Neither calculated nor measured, every value below is a machine-learned model's estimate of what the named method would find. Some random noise has been added.

We report the surrogate DFT-HSE06 Eb (neutral defects, isolated defects minus complex) for a complex of an interstitial Ru atom and substitutional Pd in Si-I as about 2.10 eV.
For a vacancy whose nearest neighbours include three Be in Si after capturing a single Pd interstitial, we find the surrogate DFT-HSE06 neutral-interstitial binding energy to be 2.87 eV.
For the cluster binding energy (isolated neutral vacancy and dopants minus the neutral cluster) of the vacancy-dopant cluster MgPV in diamond cubic Si (Fd-3m), surrogate DFT-HSE06 yields 4.6 eV.
The short answer is that the surrogate DFT-HSE06 pair binding energy (neutral defects, positive means attraction) for a complex of Cr at an interstitial site and S at an interstitial site in Ge is 1.10 eV.
Turning to germanium on a lattice site complexed with niobium on a lattice site in Si, the surrogate DFT-HSE06 binding energy of the complex (neutral defects, > 0 is attractive) amounts to 0.12 eV.
For a system consisting of Pt at the Ge position complexed with Re at the Ge position in zinc-blende SiGe (ordered alloy), the surrogate DFT-HSE06 association energy (neutral pair from neutral constituents, positive means attraction) is 0.36 eV.
Surrogate DFT-HSE06 pair binding energy (positive if bound) for neutral pair from neutral constituents for Cd on Si's site next to Li on Si's site in diamond cubic Si (Fd-3m): about 1.5 eV.
Our surrogate DFT-HSE06 estimate of the binding energy E$_{b}$ (positive means attraction) for neutral defects for the C interstitial adjacent to the S interstitial (C$_{\mathrm{i}}$–S$_{\mathrm{i}}$) in zinc-blende Si$_{0.5}$Ge$_{0.5}$ (F$\bar{4}$3m, atomically ordered alloy) is 1.9 eV.
We consider Br on Ge's site next to interstitial Pt in zinc-blende SiGe (F-43m, an ordered alloy), for which the surrogate DFT-HSE06 binding energy (positive means attraction) for neutral defects is about 2.8 eV.
